ruthenium aluminide (110) bonded to gallium nitride (10−10) by ML-r2SCAN+rVV10 (remark: this method failed a lab check) => work of separation 2.4 J/m²
cubic cobalt disilicide (111)/rhombohedral bismuth selenide (0001) junction by ML-r2SCAN+rVV10 (remark: this method failed a lab check) => work of separation 0.5 J/m²
LaScO3/BiInO3 on NdScO3(001) by an ML model of a dielectric-dependent hybrid+SOC (remark: this method failed a lab check) => electron barrier from the first layer into the second -1.9 eV
GaHo<sub>2</sub>Se in P4/mmm, no. 123, (0 0 1) facet by ML-r2SCAN+rVV10 => work function 3.7 eV
Fe<sub>3</sub>NiPt<sub>2</sub> in C2/m, no. 12, (5 1 0) facet by ML-DFT (r2SCAN) => work function 4.9 eV
a-Si-P-B-O (cation ratio Si:P:B = 61:28:11) by ML-DFT (r2SCAN) (remark: a learned potential made the glass) => static dielectric constant 4.1
Zn<sub>3</sub>CoSe<sub>4</sub> in I-42m, no. 121, H interstitial, in the growth limit that most favours this defect by ML-r2SCAN+rVV10 with HSE06 band edges (remark: further charges may be stable) => formation energy with Fermi level in mid gap 2.1 eV
Co<sub>3</sub>Mn<sub>4</sub>O<sub>14</sub> in P4<sub>2</sub>/mnm, no. 136 by ML-r2SCAN+U+rVV10 => estimated band gap 0.4 eV
AlP0.9375Sb0.0625/Zn0.375Cd0.625S on In0.3125Ga0.6875P(001) by ML-HSE06+SOC (remark: this method failed a lab check) => electron barrier from the first layer into the second -0.3 eV
tetragonal actinium oxybromide (001) on rhombohedral KLaTe<sub>2</sub> (0001), coincidence cell 2 by ML-r2SCAN+rVV10 with HSE06 band edges => valence offset (film less substrate) -4.7 eV
TlLaSe<sub>2</sub> in P6<sub>3</sub>/mmc, no. 194 by ML-r2SCAN+rVV10 => hole mass 0.4 m_e
Tc in P63/mmc, (10-10) surface by ML-DFT (r2SCAN) => work function 4.6 eV
In0.6875Al0.3125As/In0.25Al0.75As0.375Sb0.625 on InAs(001) by ML-HSE06+SOC (remark: this method failed a lab check) => hole barrier from the first layer into the second -0.2 eV
ZrAlGe in P4/nmm, no. 129, (1 1 1) facet by ML-DFT-PBEsol => surface energy 1.3 J/m²
Na2MgZnF6 in P21/c by ML-DFT (r2SCAN) => estimated band gap 6.2 eV
Cu<sub>2</sub>MgSe<sub>2</sub> in Pnnm, no. 58 by ML-r2SCANh => static dielectric constant 15